These notes report only estimates from a machine-learned model of what the named methods would give, not calculations or measurements. Some random noise has been added.

In the case of Y incorporated on the W sublattice adjacent to a N interstitial in tungstenite (WS₂) (P6₃/mmc, #194), the complex binding energy (neutral pair from neutral constituents, energy cost of separating the pair) from estimated HSE06 is 0.78 eV.
Here the work of adhesion (energy per area to part the interface into relaxed surfaces, leaving the impurity where the energy is lower) for Ta (110)/N-ended Ta₂N (112̄1) (ε-Fe2N structure) with a sheet density of 7.8e14 nitrogen atoms per cm² between film and substrate (remark: this method has passed no lab check, and failed one on pairs that react) is given by estimated r2SCAN+rVV10 as about 3.2 J/m².
What does estimated r2SCAN+rVV10 give for the relaxed film-substrate work of separation of an interface holding 1/2 ML of nitrogen between Pd (111) and ZrO₂ (111) (baddeleyite structure) (remark: this method failed a lab check: a work of adhesion's change between two substrates)? 0.5 J/m².
The table lists the estimated HSE06 binding energy E_b (neutral pair from neutral constituents, energy cost of separating the pair) for the (Ru_i + F_Ge) complex in diamond-cubic germanium as 2.20 eV.
Property: energy of segregation (dopant at the optimal interface site minus dopant in the semiconductor); system: the Ru_i defect placed at the ZrH-on-Si (110) interface (remark: an idealized interface); estimated r2SCAN value: -2.62 eV.
Going by estimated HSE06, the sequential binding energy (energy with which the preformed neutral cluster holds one further neutral interstitial) for the Te2V complex in diamond-cubic Ge (Fd$\bar{3}$m) after capturing an interstitial chlorine atom should be 2.6 eV.
For O on C's site next to interstitial Sc in C (Fd-3m), we find the estimated HSE06 binding energy of the complex (neutral pair from neutral constituents, energy released on pairing) to be 7.0 eV.
